Machine-learning estimates, not calculations

Task: estimate the estimated r2SCAN+rVV10 result for Pt3Sn(111)/Mo2C(110) (remark: this method has passed no lab check, and failed one on pairs that react).
Answer: separation work 3.8 J m⁻²

Task: estimate the estimated r2SCAN+rVV10 result for monoclinic TaSe3(10-1) deposited on orthorhombic Cu2GeTe3(101).
Answer: ideal work of separation (W_sep) 0.3 J m⁻²

Q: What does estimated r2SCAN+rVV10 give for hexagonal ZrNi3(10-11) deposited on monoclinic NbAs2(001)?
A: The ideal work of separation (W_sep) is 3.7 J m⁻².

Q: What does estimated r2SCAN+rVV10 give for cubic RuAl(111) deposited on hexagonal TaB2(10-12)?
A: The ideal work of separation (W_sep) is 4.8 J m⁻².

Q: What does estimated r2SCAN+rVV10 give for cubic HoMg(100) deposited on tetragonal SnO(001) (remark: this method failed a lab check: work of separation)?
A: The ideal work of separation (W_sep) is 1.6 J m⁻².

Task: estimate the estimated r2SCAN+rVV10 result for Pm-3m TbZn(100) on Fm-3m Th(111).
Answer: ideal work of separation (W_sep) 2.5 J m⁻²

Q: What does estimated r2SCAN+rVV10 give for rhombohedral PdCoO2(0001) deposited on cubic LaS(100)?
A: The ideal work of separation (W_sep) is 4.4 J m⁻².

Q: What does estimated r2SCAN+rVV10 give for Pm-3m LaZn(100) on Pnma Ca2Sn(001) (remark: this method failed a lab check: work of separation)?
A: The ideal work of separation (W_sep) is 1.4 J m⁻².

Q: What does estimated r2SCAN+rVV10 give for hexagonal LiPd(0001) deposited on cubic Pb(110)?
A: The ideal work of separation (W_sep) is 2 J m⁻².

Task: estimate the estimated r2SCAN+rVV10 result for TaN(10-10) [P-6m2] deposited on cubic NiMnSb(110).
Answer: ideal work of separation (W_sep) 1.7 J m⁻²

Q: What does estimated r2SCAN+rVV10 give for tetragonal Hf2Si(101) deposited on hexagonal TiSe(10-10)?
A: The ideal work of separation (W_sep) is 1.8 J m⁻².

Q: What does estimated r2SCAN+rVV10 give for cubic ScNi2(110) deposited on hexagonal TaB2(10-12)?
A: The ideal work of separation (W_sep) is 4.6 J m⁻².